Surrogate-model predictions for possibly hypothetical materials:

ML-HSE06 gives Ca3MgGa8O16 in Pm a predicted VBM–CBM gap of 4.69 eV.
ML-HSE06 gives Sc2RuPtC in P1 a predicted VBM–CBM gap of 0.00 eV.
ML-HSE06 predicts that IrMnO3 in P6322 has a predicted VBM–CBM gap of 0.07 eV.
ML-HSE06 predicts that Li2USe3 in C2/m has a predicted VBM–CBM gap of 2.05 eV.
ML-HSE06 gives La2Pt4Ga3Ge in P-4m2 a predicted VBM–CBM gap of 0.00 eV.
ML-HSE06 predicts that Ti8Fe4Co3PdO12 in C2/m has a predicted VBM–CBM gap of 0.00 eV.
ML-DD-RSH-CAM with spin-orbit coupling gives PbZn(BO3)2 in I422 a predicted VBM–CBM gap of 3.60 eV.
ML-HSE06 gives Tl2BaF4 in I4_1/amd a predicted VBM–CBM gap of 4.56 eV.
ML-HSE06 predicts that Li3IrH4 in Cmcm has a predicted VBM–CBM gap of 1.12 eV.
ML-HSE06 predicts that Y3ThN3F2 in R3m has a predicted VBM–CBM gap of 0.00 eV.
ML-HSE06 predicts that AgMgSI in Pca21 has a predicted VBM–CBM gap of 3.12 eV.
ML-GW (G0W0 from r2SCAN) gives InVO3 in I2_12_12_1 a predicted VBM–CBM gap of 1.44 eV.
ML-HSE06 predicts that In7S10 in R32 has a predicted VBM–CBM gap of 2.62 eV.
ML-HSE06 predicts that SrNb2F11 in Ibam has a predicted VBM–CBM gap of 0.06 eV.
ML-HSE06 predicts that CsLiUP2S8 in R-3c has a predicted VBM–CBM gap of 2.82 eV.
ML-HSE06 predicts that AgBe2BO4 in I-4 has a predicted VBM–CBM gap of 4.07 eV.
ML-HSE06 predicts that Fr2NaYF6 in Fm-3m has a predicted VBM–CBM gap of 8.71 eV.
ML-HSE06 gives Rb2CoCl4 in Pnma a predicted VBM–CBM gap of 4.69 eV.
ML-HSE06 gives Y2Au4IrAs3 in R-3m a predicted VBM–CBM gap of 0.00 eV.
ML-HSE06 predicts that K3CsNp2S6 in C2/m has a predicted VBM–CBM gap of 2.50 eV.
ML-HSE06 gives Sc12In5N7 in P-3 a predicted VBM–CBM gap of 0.00 eV.
ML-HSE06 gives NaHfTe2 in P2_1/m a predicted VBM–CBM gap of 0.00 eV.
ML-HSE06 gives Mg2Al2Po5 in P-3m1 a predicted VBM–CBM gap of 0.44 eV.
ML-HSE06 gives Rb3Ag3CoCl8 in R-3m a predicted VBM–CBM gap of 3.87 eV.